Rough figures, taken from calculations and perturbed at random

Crystal & Symmetry & Case & Theory & Remark & Result \\
\hline
InGaZnO4 & P2/m & N on O's site next to N on O's site, an ordered alloy & approximate HSE06 & N_O–N_O(+3) may not be converged & (3+/2+) triple donor level above the valence band 1.79 eV \\
HfZrO4 & Pc & Ta on Hf's site next to Y on Hf's site, an ordered alloy & approximate HSE06 & - & (+/0) donor level above the valence band 0.37 eV \\
zircon-type HfO4Si & - & nearest-neighbor V(O)–V(Si) pair & approximate HSE06 & v_O–v_Si(+2) can rearrange into a lower defect; the host may rearrange around v_O–v_Si(+2); the host may rearrange around v_O–v_Si(+1); v_O–v_Si can rearrange into a lower defect & (2+/+) double donor level above the valence band 1.74 eV \\
AsGa & F-43m, no. 216 & B hopping between interstitial positions, zinc-blende, q = -1 & approximate r²SCAN & - & barrier to long-range migration in three dimensions 0.73 eV \\
low quartz (O2Si) & - & nearest-neighbor Hf(Si)–V(O) pair & approximate HSE06 & - & binding energy of the complex (neutral defects, isolated defects minus complex) -0.31 eV \\
O2Ti & I41/amd, no. 141 & Sr–vacancy pair moving on the Ti sublattice, anatase, q = -6 & approximate r²SCAN & The guest and the vacancy have formal charges of one sign, so they may repel, and be kept together only by the definition & migration energy barrier along the [1 0 0] direction 1.53 eV \\
zinc-blende CdTe & F-43m, no. 216 & nearest-neighbor Cl(Te)–Na(Cd) pair & approximate HSE06 & - & binding energy of the complex (neutral defects, isolated defects minus complex) 2.24 eV \\
ferroelectric orthorhombic HfO2 & - & nearest-neighbor C(O)–Ti(Hf) pair & approximate HSE06 & - & binding energy of the complex (neutral defects, isolated defects minus complex) 1.22 eV \\
ZrSiO4 & I41/amd & N on O's site next to N on O's site & approximate HSE06 & - & (0/2-) transition level above the valence band 3.39 eV \\
diamond cubic Si & Fd-3m, no. 227 & nearest-neighbor Sn(Si)–N(i) pair & approximate HSE06 & - & binding energy of the complex (Sn(Si)[0] + N(i)[-] -> (Sn(Si)-N(i))[-], isolated defects minus complex) 0.73 eV \\
cubic AsB & - & nearest-neighbor V(As)–H(i) pair & approximate HSE06 & v_As–H_i(0) can rearrange into a lower defect; v_As–H_i(-1) can rearrange into a lower defect; v_As–H_i can rearrange into a lower defect & (0/-) acceptor level below the conduction band 0.94 eV \\
zinc-blende InP & - & nearest-neighbor O(P)–Se(P) pair & approximate HSE06 & - & binding energy of the complex (Fermi level in the middle of the gap, isolated defects minus complex) -0.61 eV \\